ML estimates for possibly hypothetical materials

Task: estimate the ML-r2SCAN meta-GGA result for La$_3$Mg$_7$P$_2$ (space group R-3m, No. 166).
Answer: interband ε$_2$ at 3 eV 10

Task: estimate the ML-r2SCAN meta-GGA result for CHf$_3$Ni (space group Imma, No. 74).
Answer: interband ε$_2$ at 3 eV 13

Q: What does ML-r2SCAN meta-GGA give for La$_2$Mg$_5$O$_3$ (space group Ibam, No. 72)?
A: The interband ε$_2$ at 3 eV is 5.9.

Task: estimate the ML-r2SCAN meta-GGA result for Ir4CoVB2 (space group P-4m2).
Answer: interband ε$_2$ at 3 eV 23

Q: What does ML-r2SCAN meta-GGA give for Co$_2$IrZn (space group P4/mmm, No. 123)?
A: The interband ε$_2$ at 3 eV is 15.

Q: What does ML-r2SCAN meta-GGA give for Ga$_6$Pt$_5$Zr (space group Cmmm, No. 65)?
A: The interband ε$_2$ at 3 eV is 15.

Q: What does ML-r2SCAN meta-GGA give for IrMnRh (space group P-6m2, No. 187)?
A: The interband ε$_2$ at 3 eV is 22.

Q: What does ML-r2SCAN meta-GGA give for Ge$_2$NiPd$_4$ (space group Cmmm, No. 65)?
A: The interband ε$_2$ at 3 eV is 11.

Task: estimate the ML-r2SCAN meta-GGA result for Ti3Co8Pd4Pt18 (space group I4/mmm).
Answer: interband ε$_2$ at 3 eV 18

Task: estimate the ML-r2SCAN meta-GGA result for Mg3In8 (space group C2/m).
Answer: interband ε$_2$ at 3 eV 4.3

Q: What does ML-r²SCAN+rVV10 give for BaAg2AsS4 (space group P42mc)?
A: The interband ε$_2$ at 3 eV is 3.3.

Task: estimate the ML-r2SCAN meta-GGA result for AgRh$_9$Y$_2$ (space group R-3m, No. 166).
Answer: interband ε$_2$ at 3 eV 14

Task: estimate the ML-r2SCAN meta-GGA result for Co$_3$Ge$_2$V$_2$ (space group P-4m2, No. 115).
Answer: interband ε$_2$ at 3 eV 27

Q: What does ML-r2SCAN meta-GGA give for Bi$_3$Te$_4$ (space group R3m, No. 160)?
A: The interband ε$_2$ at 3 eV is 17.

Q: What does ML-r2SCAN meta-GGA give for AlGe$_3$Pt$_4$Sr$_2$ (space group P-4m2, No. 115)?
A: The interband ε$_2$ at 3 eV is 6.6.

Q: What does ML-r2SCAN meta-GGA give for Ag$_4$Ge$_3$MgSr$_2$ (space group P-4m2, No. 115)?
A: The interband ε$_2$ at 3 eV is 8.

Task: estimate the ML-r2SCAN meta-GGA result for IrNb$_{12}$TaTi$_3$ (space group Cm, No. 8).
Answer: interband ε$_2$ at 3 eV 18

Q: What does ML-r2SCAN meta-GGA give for Ti10NiSrSb4 (space group I422)?
A: The interband ε$_2$ at 3 eV is 14.

Task: estimate the ML-r2SCAN meta-GGA result for CuPtRhZn (space group F-43m, No. 216).
Answer: interband ε$_2$ at 3 eV 12

Task: estimate the ML-r2SCAN meta-GGA result for Bi$_3$Ir$_2$Sb (space group P-31c, No. 163).
Answer: interband ε$_2$ at 3 eV 16

Task: estimate the ML-r2SCAN meta-GGA result for Au$_{10}$Ga$_3$La$_6$TiZn$_{12}$ (space group P3m1, No. 156).
Answer: interband ε$_2$ at 3 eV 10

Task: estimate the ML-r2SCAN meta-GGA result for Pd7GaP2Ag2 (space group I4/mmm).
Answer: interband ε$_2$ at 3 eV 10

Task: estimate the ML-r2SCAN meta-GGA result for GeNiPd (space group P6$_3$/mmc, No. 194).
Answer: interband ε$_2$ at 3 eV 11

Q: What does ML-r2SCAN meta-GGA give for CoGaNbNi (space group C2/m, No. 12)?
A: The interband ε$_2$ at 3 eV is 22.